ML-r2SCAN meta-GGA gives the point defect V_O⁰ in TiRuO₄ (space group No. 2) (O-rich) a variation of the total magnetic moment of 0.05 Bohr magnetons.
ML-r²SCAN shifted to the HSE06 gap with spin–orbit coupling gives K₂FrH₃ (space group No. 164) an index of refraction at 589 nm for light polarized perpendicular to the c-axis of 1.77.
ML-r2SCAN meta-GGA gives MnPt₂Rh₈ (space group No. 12) an ε_2 at 3 eV excluding the intraband (Drude) term of 15.2.
ML-r2SCAN meta-GGA predicts that PdFeNb₁₄ (space group No. 123) has a ρλ along the worst axis of 10.5 ×10⁻¹⁶ Ω m².
ML-r²SCAN+U gives RuCdReO6 (space group P42nm) a cell volume per atom of 11.7 Å^3/atom.
ML-r2SCAN meta-GGA predicts that BaVFeSiAgSn (space group No. 38) has a crystallographic density D_x of 6.40 g/cm^3.
ML-r2SCAN meta-GGA predicts that Zn₆Au₆Ca (space group No. 191) has an ε_2 at 2 eV excluding the intraband (Drude) term of 16.8.
ML-r2SCAN meta-GGA predicts that AlCoNb₆ (space group No. 200) has an atomization energy per atom with SOC of 5.93 eV atom⁻¹.
ML-rev-vdW-DF2 gives Bi₂O₆Lu₂ (space group No. 121) a cell volume per atom of 15.3 Å^3/atom.
ML-r²SCAN+rVV10 predicts that amorphous Hf–Ta–Sb (32 at.% Hf, 15 at.% Ta and 53 at.% Sb) (remark: a learned potential made the glass) has a mean coordination of 8.6.
ML-DFT (PBEsol) predicts that CuIn₂CrMnB (space group No. 189) has a μ_0M_s of 0.025 T.
ML-r2SCAN meta-GGA predicts that NMoAl₆ (space group No. 123) has a smallest eigenvalue of the unscreened plasma frequency tensor of 3.03 eV.
ML-r2SCAN meta-GGA gives PtPdRuTa (space group No. 47) (remark: probably metallic, and in good metals electrons carry most of the heat) a glass limit of κ_lat of 1.02 W m⁻¹ K⁻¹.
ML-r²SCAN+rVV10 with HSE06 band edges predicts that the point defect Li_Mg in SnMgCu₂Te₄ (space group No. 121) (in the growth that favours it most) (remark: further charges may be stable) has an E_form at the VBM (q = -1) of 0.51 eV.
ML-r2SCAN meta-GGA predicts that IrW₂Ge (space group No. 11) has a degree of spin polarisation at the Fermi energy of 6 %.
ML-r²SCAN+U predicts that UPtCa₂O₈ (space group No. 65) has a degree of spin polarisation at the Fermi energy of -86 %.